Task: estimate the ML-r²SCAN+rVV10 with HSE06 band edges result for P6/mmm YB2(11-20) on P63/mmc CaIn2P2(0001) (remark: this method failed a lab check).
Answer: Schottky barrier Φ$_n$ 0.96 eV